cubic NaCl(100) on a tetragonal InGaP2(100) [zincblende (110)] substrate, lattice match 2 by ML-r2SCAN+rVV10 with HSE06 band edges → conduction band offset of NaCl with respect to InGaP2 1.89 eV
tetragonal InGaSb2(100) [zincblende (110)] on an orthorhombic K2SO4(001) substrate by ML-r2SCAN+rVV10 with HSE06 band edges → conduction band offset of InGaSb2 with respect to K2SO4 -4.02 eV
cubic KMgF3(100) on a cubic Si(110) substrate by ML-r2SCAN+rVV10 with HSE06 band edges → conduction band offset of KMgF3 with respect to Si 3.72 eV
R-3m BaNiF6(10-10) on Pca21 ZrO2(110) by ML-r2SCAN+rVV10 with HSE06 band edges → conduction band offset of BaNiF6 with respect to ZrO2 -3.98 eV